These calculated values have been blurred a little, so none is exact.

The binding energy (neutral pair from neutral constituents, energy released on pairing) for a V_B-H_i pair in cubic boron arsenide, according to approximate HSE06 hybrid DFT, is about 3.0 eV.
When Ge on Si's site next to interstitial H in diamond cubic Si (Fd-3m) is treated with approximate HSE06 hybrid DFT, the binding energy (neutral pair from neutral constituents, energy released on pairing) is about 0.40 eV.
In the approximate HSE06 hybrid DFT description of As on B's site next to Be on B's site in cubic BAs (F-43m), the binding energy (neutral pair from neutral constituents, energy released on pairing) is about 1.8 eV.
Approximate HSE06 hybrid DFT binding energy (neutral pair from neutral constituents, energy released on pairing) for C on O's site next to a vacancy of O in HfZrO4 (Pc, an ordered alloy): 2.89 eV.
For the binding energy (neutral pair from neutral constituents, energy released on pairing) for a Mg_Hf-Sn_Hf pair in monoclinic hafnium oxide (P21/c), the approximate HSE06 hybrid DFT value is about 0.3 eV.
For the binding energy (neutral pair from neutral constituents, energy released on pairing) for an O_P-P_In pair in indium phosphide, the approximate HSE06 hybrid DFT value is 2.2 eV.
The approximate HSE06 hybrid DFT value of the binding energy (neutral pair from neutral constituents, energy released on pairing) for a Si_Al-Y_Al pair in α-alumina is about 0.51 eV.
Here the binding energy (neutral pair from neutral constituents, energy released on pairing) for a W_Hf-Y_Hf pair in monoclinic hafnium oxide is given by approximate HSE06 hybrid DFT as about 3.64 eV.
In approximate HSE06 hybrid DFT, the binding energy (neutral pair from neutral constituents, energy released on pairing) associated with a Sc_Hf-Cu_i pair in monoclinic hafnium oxide (P21/c) is 4.59 eV.
As for a Ga_Mg-V_O pair in magnesium oxide, the binding energy (neutral pair from neutral constituents, energy released on pairing) with approximate HSE06 hybrid DFT comes out at 0.88 eV.
Approximate HSE06 hybrid DFT | an Al_Sc-Al_Sc pair in bixbyite scandium oxide | binding energy (neutral pair from neutral constituents, energy released on pairing) | about 0.16 eV
The value we adopt for the approximate HSE06 hybrid DFT binding energy (neutral pair from neutral constituents, energy released on pairing) of a Ge_Si-Ge_Si pair in alpha-quartz silica is about 0.2 eV.
With exchange and correlation described by approximate HSE06 hybrid DFT, the binding energy (neutral pair from neutral constituents, energy released on pairing) for a C_N-Mg_B pair in h-boron nitride (P63/mmc) is about 1.1 eV.
